Rough figures, taken from calculations and perturbed at random

Task: estimate the approximate HSE06 result for Ba on the Hf site next to Sr replacing a Hf atom in monoclinic HfO2 (remark: the host may rearrange around Ba_Hf–Sr_Hf(0)).
Answer: (0/-2) level measured from the valence band maximum 1.39 eV